Estimates from a network trained on simulations (not simulated directly).

We ran ML-hybrid DFT (HSE06) on Cu6Cs4S5 (No. 157) and found that its predicted VBM–CBM gap is 2.94 eV.

We ran ML-hybrid DFT (HSE06) on Cs2PrGaS4 (I-42m) (remark: 4f levels left out) and found that its predicted VBM–CBM gap is 3.48 eV.

We ran ML-DD-r²SCANH with spin-orbit coupling on SnHgNa2Se4 (No. 25) and found that its predicted VBM–CBM gap is 1.89 eV.

When InCsSeBr2 (No. 2) is calculated with ML-hybrid DFT (HSE06), the predicted VBM–CBM gap is 3.29 eV.

We ran ML-hybrid DFT (HSE06) on Ga2Y4O9 (No. 63) and found that its predicted VBM–CBM gap is 5.16 eV.

When pyrochlore lutetium stannate is calculated with ML-G0W0 with spin-orbit coupling, the predicted VBM–CBM gap is 4.97 eV.

We ran ML-hybrid DFT (HSE06) on K2Pb3HfS6 (C2/m) and found that its predicted VBM–CBM gap is 2.25 eV.

When PdNb2O6 (No. 12) is calculated with ML-hybrid DFT (HSE06), the predicted VBM–CBM gap is 2.19 eV.

We ran ML-hybrid DFT (HSE06) on (PH4)2NbOF5 (C2/c) and found that its predicted VBM–CBM gap is 4.76 eV.

We ran ML-hybrid DFT (HSE06) on Zn3Sb2As4 (P21) and found that its predicted VBM–CBM gap is 0.89 eV.

We ran ML-G0W0 with spin-orbit coupling on Pb3Al2Sc2O10 (No. 161) and found that its predicted VBM–CBM gap is 3.00 eV.

We ran ML-DD-r²SCANH on TmCuSe2 (R-3m) (remark: 4f levels left out) and found that its predicted VBM–CBM gap is 2.58 eV.